A fitted model's guesses for known or invented materials (not simulated directly):

ML-r²SCAN+rVV10 run on amorphous Na2O-doped TiO2 (5.8 mol% Na2O) (remark: a learned potential made the glass) finished: formation energy = -3.25 eV/atom